Estimates for ideal, clean interfaces

crystal  method  remark  result
TaS₃(10-1) (P2₁/m)/NbP(103) (I4₁md) interface  ML-predicted r2SCAN+rVV10  -  work of separation per unit area 0.54 J/m2
P-3m1 MgBe2N2(0001) on C2/c CaAl4O7(11-1)  ML-predicted r2SCAN+rVV10  -  work of separation per unit area 1.24 J/m2
YbIn(100) (Pm-3m)/Pd₃S(001) (Cmcm) interface  ML-predicted r2SCAN+rVV10  -  work of separation per unit area 3.21 J/m2
Ag(111)/brookite-structured TiO₂(110) interface  ML-predicted r2SCAN+rVV10  this method failed a lab check: a work of adhesion's change between two substrates  interface separation energy 0.71 J/m2
CaF₂(110) (Fm-3m)/KTaO₃(100) (Pm-3m) interface  ML-predicted r2SCAN+rVV10  -  work of separation per unit area 0.79 J/m2
Fe(110)/ε-TaN-structured TaN(10−11) interface  ML-predicted r2SCAN+rVV10  this method has passed no lab check, and failed one on pairs that react  interface separation energy 3.74 J/m2
Pd₁₃Te₃(111) (Fd-3m)/PdHg(110) (P4/mmm) interface  ML-predicted r2SCAN+rVV10  -  work of separation per unit area 2.5 J/m2
Ni(111) (Fm-3m)/Cs₂TeCl₆(111) (Fm-3m) interface  ML-predicted r2SCAN+rVV10  this method failed a lab check: work of separation  work of separation per unit area 0.79 J/m2
HfTe₂(0001) (P-3m1)/BaSiO₃(001) (P2₁2₁2₁) interface  ML-predicted r2SCAN+rVV10  this method failed a lab check: work of separation  work of separation per unit area 0.31 J/m2
YSi(010) (Cmcm)/Gd₂BiO₂(101) (I4/mmm) interface  ML-predicted r2SCAN+rVV10  -  work of separation per unit area 1.7 J/m2
P4/mmm PdHg(101) on P42/mnm RuO2(110)  ML-predicted r2SCAN+rVV10  -  work of separation per unit area 1.24 J/m2
Co₂FeAl(110) (Fm-3m)/BaTe₂(112) (I4/mcm) interface  ML-predicted r2SCAN+rVV10  this method failed a lab check: work of separation  work of separation per unit area 1.74 J/m2
ThO₂(110) (Fm-3m)/LaOBr(001) (P4/nmm) interface  ML-predicted r2SCAN+rVV10  -  work of separation per unit area 0.38 J/m2
Ir(100) (Fm-3m)/NiTe₂(0001) (P-3m1) interface  ML-predicted r2SCAN+rVV10  -  work of separation per unit area 2.71 J/m2
Ba(110)/HfC(001) interface  ML-predicted r2SCAN+rVV10  this method has passed no lab check, and failed one on pairs that react  interface separation energy 1.26 J/m2
Ti₈C₅(01-15) (R-3m)/PrB₆(111) (Pm-3m) interface  ML-predicted r2SCAN+rVV10  -  work of separation per unit area 2.47 J/m2
Ga(100) (Cmce)/La₃TaO₇(110) (Cmcm) interface  ML-predicted r2SCAN+rVV10  this method failed a lab check: work of separation  work of separation per unit area 1.16 J/m2
NiGe(001) (Pnma)/SiGe(110) (F-43m) interface  ML-predicted r2SCAN+rVV10  this method failed a lab check: work of separation  work of separation per unit area 2.13 J/m2
Cu₂CdGeTe₄(001) (I-42m)/CoO(100) (Fm-3m) interface  ML-predicted r2SCAN+rVV10  -  work of separation per unit area 0.89 J/m2
HfTe₃(001) (P2₁/m)/Bi₂Al₄O₉(100) (Pbam) interface  ML-predicted r2SCAN+rVV10  this method failed a lab check: work of separation  work of separation per unit area 0.25 J/m2
InBi(001) (P4/nmm)/MgI₂(0001) (P-3m1) interface  ML-predicted r2SCAN+rVV10  this method failed a lab check: work of separation  work of separation per unit area 0.19 J/m2
Pm-3n Mo3Ge(100) on P-3m1 MgI2(0001)  ML-predicted r2SCAN+rVV10  this method failed a lab check: work of separation  work of separation per unit area 0.55 J/m2
KLaO₂(10-14) (R-3m)/RbCl(100) (Fm-3m) interface  ML-predicted r2SCAN+rVV10  -  work of separation per unit area 0.34 J/m2
YB₆(110) (Pm-3m)/In(110) (I4/mmm) interface  ML-predicted r2SCAN+rVV10  -  work of separation per unit area 1.5 J/m2